# Predictions of a model fitted to DFT for materials that may not exist (not calculations)

monoclinic F10 Mg3 Ra2 (space group C2/m, No. 12) was studied in ML-G0W0 with spin-orbit coupling, where its predicted electronic band gap equals 11.07 eV.
cubic As2 Cu2 O10 W1 (space group I213, No. 199) was studied in ML-HSE, where its predicted electronic band gap equals 4.25 eV.
Within ML-HSE, orthorhombic Au3 Bi2 Ni2 Sc5 Si3 (space group Imm2, No. 44) is found to have a predicted electronic band gap of 0.00 eV.
Within ML-HSE, triclinic F1 I1 O6 Sr1 (space group P1, No. 1) is found to have a predicted electronic band gap of 4.19 eV.
Within ML-HSE, monoclinic Cl5 Li3 Tl2 (space group C2/m, No. 12) is found to have a predicted electronic band gap of 4.20 eV.
Within ML-HSE, tetragonal As1 Li2 P1 Sr1 (space group I4mm, No. 107) is found to have a predicted electronic band gap of 0.61 eV.
Na3GdI3Br3 (space group Cm) was studied in ML-HSE, where its predicted electronic band gap equals 4.16 eV.
Within ML-HSE, RbIn2ThCl6 (space group I41/amd) is found to have a predicted electronic band gap of 2.55 eV.
rhombohedral As1 La1 Se1 Y1 (space group R3m, No. 160) was studied in ML-HSE, where its predicted electronic band gap equals 0.00 eV.
hexagonal Mo3 Pb1 S6 (space group P-6m2, No. 187) was studied in ML-HSE, where its predicted electronic band gap equals 0.86 eV.
rhombohedral Ba7 Ir1 Lu6 O18 (space group R-3, No. 148) was studied in ML-HSE, where its predicted electronic band gap equals 1.78 eV.
rhombohedral Ca1 Sn4 Sr3 (space group R3m, No. 160) was studied in ML-HSE, where its predicted electronic band gap equals 0.00 eV.
triclinic O11 Pu2 Rb6 Se2 Zr3 (space group P-1, No. 2) was studied in ML-HSE06+D3, where its predicted electronic band gap equals 2.16 eV.
hexagonal Cu2 O8 Sn3 (space group P63mc, No. 186) was studied in ML-HSE, where its predicted electronic band gap equals 2.59 eV.
orthorhombic Ag2 Cd1 Pb2 S3 Se5 Si1 (space group Pmn21, No. 31) was studied in ML-HSE, where its predicted electronic band gap equals 1.19 eV.
Within ML-HSE, K2Be2ThSe3S2 (space group Cmcm) is found to have a predicted electronic band gap of 2.83 eV.